Machine-learning estimates

ML-r²SCAN+U gives double perovskite BaYMn2O6 [C2/m, #12] an estimated E_gap of 0.00 eV.